non-crystalline Se-Ge-Te-Si (25 at.% Ge, 22 at.% Te and 19 at.% Si, balance Se) by ML-DFT-HSE06 (remark: a learned potential made the glass) -> estimated band gap excluding tail states 1.86 eV
amorphous Sb20Si16Ga4Te60 by ML-DFT-HSE06 (remark: a learned potential made the glass) -> estimated band gap excluding tail states 1.54 eV